Approximate values from a learned model for real and hypothetical materials (not calculations):

crystal	symmetry	method	shear modulus [GPa]
Fe3Ca7	Im-3m, no. 229	ML-DFT (r2SCAN)	14.1
SrAu	Cmcm, no. 63	ML-DFT (r2SCAN)	18.7
NbCrP	P-62m, no. 189	ML-DFT (r2SCAN)	119
magnesium ditantalate (MgTa2O6)	P-31m, no. 162	ML-DFT (r2SCAN)	72
C14H20I2Ta2Na2O7S2	C2, no. 5	ML-r²SCAN+rVV10	6.1
NaHgZn2AlSe5	P2_1/c, no. 14	ML-r²SCAN+rVV10	18.1
Mg2Al3Zn8NiRh4	R-3m, no. 166	ML-DFT (r2SCAN)	48.1
Na2LiAu3Se6	P21/c	ML-DFT (r2SCAN)	11.6
Sc6P2N	P21/c	ML-DFT (r2SCAN)	64
Ta4Ti2Ir5Ru	P-6m2, no. 187	ML-DFT (r2SCAN)	103
Li3SrCuN2	Imma, no. 74	ML-DFT (r2SCAN)	37.5
Rb2In2SnO6	C2/m, no. 12	ML-DFT (r2SCAN)	39.5